Learned estimates of DFT results for known or invented materials:

ZrGa2CoNi9Pt2 (space group P1) was studied in ML-r2SCAN, where its imaginary part of the dielectric constant at a wavelength of 633 nm equals 25.5. TaNbAg5Te11S3 (space group P-6m2) was studied in ML-r2SCAN+rVV10, where its imaginary part of the dielectric constant at a wavelength of 633 nm equals 15.2. Na2Cr9Sn2Te6S16 (space group P1) was studied in ML-r2SCAN+rVV10, where its imaginary part of the dielectric constant at a wavelength of 633 nm equals 5.5. Within ML-r2SCAN, Y3ZrZn3Pd3Rh3 (space group F-43m, cubic) is found to have an imaginary part of the dielectric constant at a wavelength of 633 nm of 12.4. Within ML-r2SCAN, Ta2WAu (space group Fm-3m) is found to have an imaginary part of the dielectric constant at a wavelength of 633 nm of 25.9. Within ML-r2SCAN, TiGa3Ni9Sn4 (space group P4/mmm, tetragonal) is found to have an imaginary part of the dielectric constant at a wavelength of 633 nm of 18.3. Zr4Ir2C (space group Fd-3m) was studied in ML-r2SCAN, where its imaginary part of the dielectric constant at a wavelength of 633 nm equals 20.6. Al18Zn2CuSb36 (space group R-3) was studied in ML-r2SCAN, where its imaginary part of the dielectric constant at a wavelength of 633 nm equals 16.3. Within ML-r2SCAN+rVV10, Y4GeSb2S (space group P2/m, monoclinic) is found to have an imaginary part of the dielectric constant at a wavelength of 633 nm of 10.3. SAg2Sb2 (space group I4/mmm, tetragonal) was studied in ML-r2SCAN+rVV10, where its imaginary part of the dielectric constant at a wavelength of 633 nm equals 16.5. ZnGa4Fe5 (space group Pmmm, orthorhombic) was studied in ML-r2SCAN, where its imaginary part of the dielectric constant at a wavelength of 633 nm equals 21.4. Ca5Zr3Sn2N5 (space group R3, rhombohedral) was studied in ML-r2SCAN, where its imaginary part of the dielectric constant at a wavelength of 633 nm equals 8.4. Within ML-r2SCAN, Sr2Zn3Al (space group Fmmm, orthorhombic) is found to have an imaginary part of the dielectric constant at a wavelength of 633 nm of 7.1. Within ML-r2SCAN, La2Mg3Al2Fe9 (space group P4/nmm, tetragonal) is found to have an imaginary part of the dielectric constant at a wavelength of 633 nm of 18.9. Y2Rh2Co (space group C2/c, monoclinic) was studied in ML-r2SCAN, where its imaginary part of the dielectric constant at a wavelength of 633 nm equals 23.5. Within ML-r2SCAN, Hf4VIn2Rh2 (space group Amm2) is found to have an imaginary part of the dielectric constant at a wavelength of 633 nm of 22.7.